Machine-learning estimates, not calculations

With ML-r²SCAN+rVV10, we obtain for BaTiF6(10-10) grown on BaSe3(001) a work of separation per unit area of 0.43 J/m².
Calculations on NdPt2(110) grown on ZrSi2(010) with ML-r²SCAN+rVV10 yield a work of separation per unit area of 3.76 J/m².
With ML-r²SCAN+rVV10, we obtain for RbErS2(0001) grown on hexagonal MoTe2(0001) a work of separation per unit area of 0.23 J/m².
With ML-r²SCAN+rVV10, we obtain for WSi2(001) grown on InGaSb2(100) [zincblende (110)] (remark: this method failed a lab check: work of separation) a work of separation per unit area of 1.36 J/m².
With ML-r²SCAN+rVV10, we obtain for ScN(100) grown on SiC(100) (F-43m) a work of separation per unit area of 2.48 J/m².
Calculations on LaRu2(111) grown on MgSe2(100) with ML-r²SCAN+rVV10 (remark: this method failed a lab check: work of separation) yield a work of separation per unit area of 2.8 J/m².
With ML-r²SCAN+rVV10, we obtain for CoSi(110) grown on TmAu(110) a work of separation per unit area of 2.92 J/m².
Calculations on BAs(111)B grown on BaZnOS(110) with ML-r²SCAN+rVV10 yield a work of separation per unit area of 2.12 J/m².
Calculations on Fd-3m YPt2(110) on Pm-3m YbIn(110) with ML-r²SCAN+rVV10 yield a work of separation per unit area of 3.01 J/m².
Calculations on MnIr(110) grown on TiO2(110) (P4_2/mnm) with ML-r²SCAN+rVV10 (remark: this method failed a lab check: work of separation) yield a work of separation per unit area of 1.77 J/m².
With ML-r²SCAN+rVV10, we obtain for Zr5Al3C(10-10) grown on Bi2TeO6(010) (remark: this method failed a lab check: work of separation) a work of separation per unit area of 4.73 J/m².
With ML-r²SCAN+rVV10, we obtain for Sr(0001) grown on ZrSiS(001) a work of separation per unit area of 1.5 J/m².